Machine-learning estimates for possibly hypothetical materials.

When the CaZr<sub>0.5</sub>Sn<sub>0.5</sub>O<sub>3</sub>–BaZr<sub>0.5</sub>Sn<sub>0.5</sub>O<sub>3</sub> heterointerface (substrate: PbHfO<sub>3</sub>(001)) is calculated with an ML model of a dielectric-dependent hybrid with spin–orbit coupling (remark: this method failed a lab check), the conduction band discontinuity ΔE<sub>c</sub> (positive if higher in the second layer) is 0.35 eV.
We ran an ML model of the study of a defect (r2SCAN, against HSE06's band edges) on a silver interstitial in Au<sub>31</sub>NaS<sub>16</sub> in #166 (remark: further charges may be stable) and found that its E<sub>form</sub> (mid-gap Fermi level, growth conditions favoring the defect) is 0.82 eV.
We ran ML-r2SCAN+rVV10 on amorphous lutetium silicon boron oxynitride (Si/(Lu+Si+B) = 0.3, B/(Lu+Si+B) = 0.26, N/(N+O) = 0.06) (remark: a learned potential made the glass) and found that its mass density is 5.62 g cm⁻³.
We ran ML-HSE06 on Sr2Ca(BO3)2 in C2/m and found that its ε<sub>∞</sub> is 2.90.
We ran ML-r2SCAN+rVV10 with HSE06 band edges on a hydrogen interstitial in In<sub>2</sub>Se<sub>3</sub> (indium(III) selenide) in #9 (at the chemical potential limit most favorable to the defect) (remark: further charges may be stable) and found that its formation energy with the Fermi level at midgap is 0.88 eV.
We ran ML-r2SCAN on Rh<sub>5</sub>SiZr<sub>2</sub> in #55 and found that its shear modulus is 95 GPa.
We ran ML-r2SCAN+rVV10 on AuCuP<sub>2</sub>Rb<sub>4</sub> in #12 and found that its bulk modulus B is 25.1 GPa.
When amorphous hafnium silicon oxynitride (Si/(Hf+Si) = 0.39, N/(N+O) = 0.12) is calculated with ML-r2SCAN+rVV10 (remark: a learned potential made the glass), the formation energy E<sub>f</sub> is -3.14 eV atom⁻¹.
When KErTe<sub>2</sub>(10-14)/Rb<sub>2</sub>SnCl<sub>6</sub>(111) is calculated with ML-r2SCAN+rVV10 (remark: this method failed a lab check), the W<sub>sep</sub> is 0.34 J/m2.
We ran ML-r2SCAN on amorphous Bi<sub>0.38</sub>Si<sub>0.16</sub>Se<sub>0.46</sub> (remark: a learned potential made the glass) and found that its zero-frequency dielectric constant is 19.5.
When the 1L-PtS<sub>2</sub>/Ru(0001) interface is calculated with ML-r2SCAN+rVV10, the unrelaxed work of separation W<sub>sep</sub> is 2.04 J/m2.
When a neutral oxygen monovacancy in ClGaO<sub>3</sub>Te in #14 (O-rich limit) is calculated with ML-r2SCAN+rVV10, the defect formation enthalpy ΔH<sub>f</sub> is 3.45 eV.